Rough figures, taken from calculations and perturbed at random

{"compound": "HfZrO4 (HZO)", "space_group": "Pc", "system": "carbon–silicon complex (CO–SiHf), ordered alloy structure", "method": "approximate HSE", "transition level above valence band (+4/+2) [eV]": 2.93}
{"compound": "diamond cubic Si", "space_group": "Fd-3m", "system": "Pt on Si's site next to interstitial F", "method": "approximate HSE", "remark": "at or just beyond a band edge in HSE06", "transition level above valence band (-1/-2) [eV]": 1.1}
{"compound": "4H-SiC", "space_group": "P63mc", "system": "As on Si's site next to Be on Si's site", "method": "approximate HSE", "transition level above valence band (0/-1) [eV]": 0.48}
{"compound": "wurtzite beryllium oxide", "space_group": "P63mc", "system": "lithium–lithium complex (LiBe–LiBe)", "method": "approximate HSE", "transition level above valence band (0/-1) [eV]": 1.06}
{"compound": "hexagonal gallium nitride", "system": "aluminum–carbon complex (AlGa–CGa)", "method": "approximate HSE", "remark": "at or just beyond a band edge in HSE06", "transition level above valence band (+1/0) [eV]": 3.09}
{"compound": "alpha-quartz silica", "space_group": "P3221", "system": "boron–lithium complex (B_Si–Li_i)", "method": "approximate HSE", "remark": "the host may rearrange around B_Si–Li_i(-2); some electrons of B_Si–Li_i(-2) may be the host's own; B_Si–Li_i(-2) may not be converged", "transition level above valence band (0/-2) [eV]": 7.66}
{"compound": "cubic yttrium oxide", "system": "oxygen divacancy (VO–VO)", "method": "approximate HSE", "transition level above valence band (+2/+1) [eV]": 3.22}
{"compound": "α-alumina", "system": "calcium–calcium complex (CaAl–CaAl)", "method": "approximate HSE", "transition level above valence band (-1/-2) [eV]": 1.75}